Estimates, from a fitted model

For each compound: ML-estimated enthalpy of formation [eV/atom]; ML-estimated melting point [K]; ML-estimated elastic modulus [gigapascals]; ML-estimated bulk modulus B [gigapascals]; ML-estimated highest Raman-active frequency [wavenumbers]
B₂Se₃ is -0.23, 762, 29.6, 18, 903
Cd2Ag5 is -0.04, 954, 78, 90, 162
V0.05Cr1.99Se3 is -0.70, 1401, 90, 63, 283
SnCl₃ is -1.13, 381, 17.7, 14, 327
Sn₂As₂O₇ is -1.63, 978, 58, 37, 873
Cs₂H₂Br₂O₅ is -0.79, 503, 19.9, 16, 1648
YAu1.29Al0.71 is -0.80, 1593, 112, 100, 263
SnTl₂Br₆ is -0.93, 702, 22.3, 17, 207
Ti₀.₈CuGe₀.₂O₃ is -2.15, 1594, 186, 150, 790
SrCs₃Br₅ is -2.24, 994, 18.2, 14, 134
CaTiFeO4F is -2.95, 1651, 145, 120, 816
Na₄Si₅O₁₂ is -2.90, 1200, 81, 55, 1135
CuFe₂ is 0.09, 1344, 153, 140, 288
V₂TbLaO₈ is -3.17, 1930, 114, 110, 892
Co₂Be is -0.17, 1672, 226, 190, 503
CsSn₀.₉₃Ge₀.₀₇Br₃ is -1.36, 733, 22.2, 18, 120